| formula | method | result |
|---|---|---|
| Ge0.9375Si0.0625/GaP heterojunction on InP(001) | ML-HSE06 + spin-orbit coupling | predicted band gap E_g of GaP 0.8 eV |
| In0.5625Ga0.4375As/CdS0.5625Te0.4375 on InP(001) | ML-HSE06 + spin-orbit coupling | predicted band gap E_g of CdS0.5625Te0.4375 1.2 eV |
| In0.3125Ga0.6875As0.3125Sb0.6875/AlSb heterojunction on InAs(001) | ML-HSE06 + spin-orbit coupling | predicted band gap E_g of AlSb 1.4 eV |
| Hg0.3125Cd0.6875Se/CdS0.625Te0.375 on InP(001) | ML-HSE06 + spin-orbit coupling | predicted band gap E_g of CdS0.625Te0.375 1.2 eV |